Estimated by a model fitted to DFT

ML-predicted r2SCAN+rVV10 predicts that an I4/mcm Ta5Si3(211)/P4/mmm TaRu(111) stack has a work of separation of 4.39 J/m².
ML-predicted r2SCAN+rVV10 predicts that a P6/mmm YSi2(11-20)/I-42d CuInSe2(101) stack (remark: this method failed a lab check: work of separation) has a work of separation of 0.84 J/m².
ML-predicted r2SCAN+rVV10 predicts that a P4/mbm Mo3B2(100)/Fm-3m Al(110) stack has a work of separation of 4.38 J/m².
ML-predicted r2SCAN+rVV10 predicts that a Pca21 Bi2MoO6(110)/Pnma BeAl2O4(100) stack has a work of separation of 1.71 J/m².